# Neural-network predictions for materials that may not exist (not simulated directly)

ML-r²SCAN+rVV10 gives Ba2CaS3 (P-3m1) a valence-band hole effective mass within the ab plane of 1.13 m_0. ML-r2SCAN predicts that KBa2Ta3O10 (P4/mmm) has a valence-band hole effective mass within the ab plane of 1.95 m_0. ML-r2SCAN gives BeGeN2 (I-42d) a valence-band hole effective mass within the ab plane of 0.96 m_0. ML-r²SCAN+U+rVV10 predicts that Ti3SiBr4Cl3 (P3) has a valence-band hole effective mass within the ab plane of 9.2 m_0. ML-r2SCAN gives PbP12H12 (P31c) a valence-band hole effective mass within the ab plane of 1.87 m_0. ML-r²SCAN+rVV10 gives AgGeN3 (P-31m) a valence-band hole effective mass within the ab plane of 1.08 m_0. ML-r2SCAN gives CaCdS2 (R-3m) a valence-band hole effective mass within the ab plane of 0.96 m_0. ML-r2SCAN gives AgCdVO4 (I-4) a valence-band hole effective mass within the ab plane of 4.2 m_0. ML-r2SCAN predicts that BAsO4 (P321) has a valence-band hole effective mass within the ab plane of 10.0 m_0. ML-r²SCAN+rVV10 predicts that K21Na14Br15O10 (I4/mmm) has a valence-band hole effective mass within the ab plane of 4.6 m_0. ML-r²SCAN+rVV10 gives Fr2PCl5 (I4mm) a valence-band hole effective mass within the ab plane of 2.33 m_0. ML-r²SCAN+rVV10 predicts that Ag3VTe3S (R3m) has a valence-band hole effective mass within the ab plane of 0.52 m_0.